Machine-learning estimates, not calculations

| Crystal | Functional | Remark | W_sep [J m⁻²] |
|---|---|---|---|
| Mo5Si3 (101) [I4/mcm]/GdScO3 (110) [Pnma] stack | ML-r²SCAN+rVV10 | this method failed a lab check: work of separation | 1.97 |
| W (110) [Im-3m]/CdCN2 (01-12) [R-3m] stack | ML-r²SCAN+rVV10 | this method failed a lab check: work of separation | 1.75 |
| Ca (001) deposited on AlF3 (11−20) (rhombohedral trifluoride type) | ML-r²SCAN+rVV10 | this method failed a lab check: a work of adhesion's change between two substrates | 0.7 |
| Ru5Si3 (110) [Pbam]/KMgF3 (110) [Pm-3m] stack | ML-r²SCAN+rVV10 | this method failed a lab check: work of separation | 0.76 |
| Cu2CdGeS4 (110) [Pmn21]/ZnSiN2 (100) [Pna21] stack | ML-r²SCAN+rVV10 | - | 0.79 |
| Al (001) deposited on NiGe (210) (MnP type) | ML-r²SCAN+rVV10 | this method has passed no lab check, and failed one on pairs that react | 2.26 |
| Cu (110) [Fm-3m]/InSbS3 (001) [Pnma] stack | ML-r²SCAN+rVV10 | this method failed a lab check: work of separation | 1.5 |
| R-3m Tl2O(0001) on Fm-3m PbTe(100) | ML-r²SCAN+rVV10 | - | 0.4 |
| AuSn4 (010) [Ccce]/AlTaO4 (010) [Pbcn] stack | ML-r²SCAN+rVV10 | this method failed a lab check: work of separation | 0.56 |
| Ru2Si (010) [Pnma]/Ag (110) [Fm-3m] stack | ML-r²SCAN+rVV10 | - | 2.49 |
| Ba (110) deposited on ReB2 (11−20) (rhenium diboride type) | ML-r²SCAN+rVV10 | this method has passed no lab check, and failed one on pairs that react | 2.4 |
| Pna21 BiInO3(010) on F-43m Li2AgSb(110) | ML-r²SCAN+rVV10 | - | 0.88 |
| MnPt (001) [P4/mmm]/Cu2ZnSnS4 (100) [I-4] stack | ML-r²SCAN+rVV10 | this method failed a lab check: work of separation | 2.4 |
| SiO2 (101) [I-42d]/ZnTiO3 (0001) [R-3] stack | ML-r²SCAN+rVV10 | - | 1.7 |
| NdZn (100) [Pm-3m]/V (111) [Im-3m] stack | ML-r²SCAN+rVV10 | - | 3.41 |
| CsBr (110) [Pm-3m]/HfSiO4 (100) [I41/amd] stack | ML-r²SCAN+rVV10 | - | 0.64 |
| Sn (100) deposited on V2C (110) (ζ-Fe2N type) | ML-r²SCAN+rVV10 | this method has passed no lab check, and failed one on pairs that react | 2.73 |
| Pt3Ge2 (001) [Pnma]/YGa2 (0001) [P6/mmm] stack | ML-r²SCAN+rVV10 | - | 2.84 |
| Nb2AlC (10-10) [P63/mmc]/BaSe (100) [Fm-3m] stack | ML-r²SCAN+rVV10 | this method failed a lab check: work of separation | 0.96 |
| I4/mmm NbGa3(101) on P63/m LaBr3(11-20) | ML-r²SCAN+rVV10 | this method failed a lab check: work of separation | 0.48 |
| CsAu (110) [Pm-3m]/NiO (100) [Fm-3m] stack | ML-r²SCAN+rVV10 | - | 0.6 |
| HfTe2 (0001) [P-3m1]/LaRh (010) [Cmcm] stack | ML-r²SCAN+rVV10 | - | 1.02 |
| P63/mmc Mo2GaC(0001) on Fd-3m LuRh2(110) | ML-r²SCAN+rVV10 | - | 4.75 |
| Be (0001) [P63/mmc]/TiAl (101) [P4/mmm] stack | ML-r²SCAN+rVV10 | - | 3.34 |
| TiC (100) [Fm-3m]/NiSi (111) [Pnma] stack | ML-r²SCAN+rVV10 | - | 2.74 |
| Pt2Si (100) [I4/mmm]/RuGa2 (001) [Fddd] stack | ML-r²SCAN+rVV10 | this method failed a lab check: work of separation | 3.17 |
| Pm-3m NbIr3(100) on Im-3m Nb(100) | ML-r²SCAN+rVV10 | - | 5.58 |
| I-42d CuGaTe2(110) on Fm-3m SnF3(110) | ML-r²SCAN+rVV10 | - | 0.41 |
| W2B (101) [I4/mcm]/MgTe (10-10) [P63mc] stack | ML-r²SCAN+rVV10 | this method failed a lab check: work of separation | 1.51 |
| YbSi2 (11-20) [P6/mmm]/AgBr (100) [Fm-3m] stack | ML-r²SCAN+rVV10 | this method failed a lab check: work of separation | 1.05 |
| Si (110) [Fd-3m]/CeO2 (110) [Fm-3m] stack | ML-r²SCAN+rVV10 | - | 2.59 |
| AuZn (111) [Pm-3m]/Cu2SnTe3 (101) [Imm2] stack | ML-r²SCAN+rVV10 | - | 1.34 |